Estimates, from a fitted model

Columns: ML-estimated volume modulus [gigapascals]; ML-estimated volume per atom [Å³]
AgCsN2: 20.3 24.4
NbTi2O6: 197 10.90
NbSi: 196 15.33
Fe6SiTe4Au [P6_3/mmc]: 60 18.74
Ga3.6In0.4Se3: 40.6 23.9
Mn4P2O9: 108 11.81
YSr3: 16.0 48.4
Gd0.92Al0.08: 38.4 31.9